Surrogate-model predictions

RbTmO2(0001) (R-3m) covered by Zn(0001) (P63/mmc) was studied in surrogate r²SCAN+rVV10 (remark: this method failed a lab check: work of separation), where its ideal work of separation (W_sep) equals 0.37 J/m^2.

Within surrogate r²SCAN+rVV10, BeS(111)A (F-43m) covered by Mo2C(101) (Pbcn) (remark: this method failed a lab check: work of separation) is found to have an ideal work of separation (W_sep) of 2.25 J/m^2.

Within surrogate r²SCAN+rVV10, VB(111) (Cmcm) covered by Tl(10-10) (P63/mmc) is found to have an ideal work of separation (W_sep) of 1.62 J/m^2.

TiSb2(110) (I4/mcm) covered by Hf(10-10) (P63/mmc) was studied in surrogate r²SCAN+rVV10, where its ideal work of separation (W_sep) equals 3.14 J/m^2.

TmTl(110) (Pm-3m) covered by Mo3B2(110) (P4/mbm) was studied in surrogate r²SCAN+rVV10, where its ideal work of separation (W_sep) equals 3.37 J/m^2.

TaO2(100) (P42/mnm) covered by ScB2(10-11) (P6/mmm) was studied in surrogate r²SCAN+rVV10, where its ideal work of separation (W_sep) equals 1.84 J/m^2.

Cmcm NiB(110) on Pm-3m RbGeI3(110) was studied in surrogate r²SCAN+rVV10 (remark: this method failed a lab check: work of separation), where its ideal work of separation (W_sep) equals 1.18 J/m^2.

Cmce CoGe2(110) on I-4 Zr3Te(101) was studied in surrogate r²SCAN+rVV10, where its ideal work of separation (W_sep) equals 3.06 J/m^2.

Fm-3m Fe3Al(100) on Fm-3m NdSe(100) was studied in surrogate r²SCAN+rVV10, where its ideal work of separation (W_sep) equals 2.08 J/m^2.

K2Se3(010) (Cmc21) covered by La3TaO7(100) (Cmcm) was studied in surrogate r²SCAN+rVV10, where its ideal work of separation (W_sep) equals 1.26 J/m^2.

Ba3Nb2O8(0001) (R-3m) covered by VH2(111) (Fm-3m) was studied in surrogate r²SCAN+rVV10 (remark: this method failed a lab check: work of separation), where its ideal work of separation (W_sep) equals 0.38 J/m^2.

DyCl3(010) (Cmcm) covered by Fe(100) (Im-3m) was studied in surrogate r²SCAN+rVV10 (remark: this method failed a lab check: work of separation), where its ideal work of separation (W_sep) equals 0.68 J/m^2.

Within surrogate r²SCAN+rVV10, Im-3m Nb(100) on I4/mmm Sr4P2O(101) (remark: this method failed a lab check: work of separation) is found to have an ideal work of separation (W_sep) of 1.5 J/m^2.

ZnGeAs2(100) (I-42d) covered by BaTiO3(100) (P4mm) was studied in surrogate r²SCAN+rVV10, where its ideal work of separation (W_sep) equals 1.03 J/m^2.

Within surrogate r²SCAN+rVV10, Zr(0001) on B-ended W2B(001) (CuAl2 structure) (remark: this method has passed no lab check, and failed one on pairs that react) is found to have a separation work of 4.72 J/m^2.

Within surrogate r²SCAN+rVV10, NaF(100) (Fm-3m) covered by Co2FeAl(110) (Fm-3m) (remark: this method failed a lab check: work of separation) is found to have an ideal work of separation (W_sep) of 0.39 J/m^2.

Within surrogate r²SCAN+rVV10, Pt(100) (Fm-3m) covered by TiSi2(001) (Fddd) is found to have an ideal work of separation (W_sep) of 5.11 J/m^2.

TiB2(10-12) (P6/mmm) covered by CuAl(001) (C2/m) was studied in surrogate r²SCAN+rVV10, where its ideal work of separation (W_sep) equals 3.5 J/m^2.

HfSe2(0001) (P-3m1) covered by Pd(100) (Fm-3m) was studied in surrogate r²SCAN+rVV10 (remark: this method failed a lab check: work of separation), where its ideal work of separation (W_sep) equals 1.27 J/m^2.

Within surrogate r²SCAN+rVV10, Nb(110) (Im-3m) covered by Ti(10-11) (P63/mmc) is found to have an ideal work of separation (W_sep) of 4.31 J/m^2.

Within surrogate r²SCAN+rVV10, a film of CuZn(110) on TiSi2(111) (C49 structure) (remark: this method has passed no lab check, and failed one on pairs that react) is found to have a separation work of 2.31 J/m^2.

YB2(11-20) (P6/mmm) covered by Ir2Si(001) (Pnma) was studied in surrogate r²SCAN+rVV10, where its ideal work of separation (W_sep) equals 4.1 J/m^2.

BaTe(100) (Fm-3m) covered by Gd2BiO2(001) (I4/mmm) was studied in surrogate r²SCAN+rVV10 (remark: this method failed a lab check: work of separation), where its ideal work of separation (W_sep) equals 0.99 J/m^2.

AlGaN2(010) (Pmc21) [wurtzite (10-10)] covered by C(0001) (P63/mmc) was studied in surrogate r²SCAN+rVV10 (remark: this method failed a lab check: work of separation), where its ideal work of separation (W_sep) equals 0.41 J/m^2.

Within surrogate r²SCAN+rVV10, P4/mmm NbIr(110) on Pm-3m BaSnO3(110) (remark: this method failed a lab check: work of separation) is found to have an ideal work of separation (W_sep) of 2.84 J/m^2.

Within surrogate r²SCAN+rVV10, HfPdSn(100) (F-43m) covered by AlInN2(100) (Pmc21) [wurtzite (11-20)] is found to have an ideal work of separation (W_sep) of 2.11 J/m^2.

Within surrogate r²SCAN+rVV10, FePt(001) (P4/mmm) covered by Pd7Se2(001) (P21/c) is found to have an ideal work of separation (W_sep) of 3.69 J/m^2.

Within surrogate r²SCAN+rVV10, GeO2(10-10) (P3121) covered by Ni2Si(001) (Pnma) (remark: this method failed a lab check: work of separation) is found to have an ideal work of separation (W_sep) of 2.94 J/m^2.

Within surrogate r²SCAN+rVV10, ZnTe(100) (F-43m) covered by ScPtSb(110) (F-43m) is found to have an ideal work of separation (W_sep) of 0.97 J/m^2.

Within surrogate r²SCAN+rVV10, Fm-3m BaO(100) on Pnma Na2S5(011) is found to have an ideal work of separation (W_sep) of 0.36 J/m^2.

Within surrogate r²SCAN+rVV10, MgSiAs2(001) (I-42d) covered by ZrH2(101) (I4/mmm) (remark: this method failed a lab check: work of separation) is found to have an ideal work of separation (W_sep) of 1.78 J/m^2.

Within surrogate r²SCAN+rVV10, PdS(101) (P42/m) covered by RhSi(110) (P213) (remark: this method failed a lab check: work of separation) is found to have an ideal work of separation (W_sep) of 1.9 J/m^2.